Estimates, from a fitted model

# ML-estimated heat of formation [eV/at.]; ML-estimated shear modulus [GPa]; ML-estimated highest phonon frequency [cm^-1]; ML-estimated volume modulus [GPa]
NiS₄SnTl₂ | -0.46 14 368 29.0
Cs₂KSe₂ | -1.22 7.4 170 16.7
Bi₂Nb | -0.11 36 202 79
Cl₄I₂PtRb₂ | -1.23 7.5 297 15.4
ClHfNaO₆ | -1.47 23 1101 45.6
Al₂Ba₅F₁₆ (Ccce) | -4.14 27 595 57
O₃PtSr | -1.77 64 640 152
TaAl₁.₈Cu₀.₂ | -0.32 90 429 151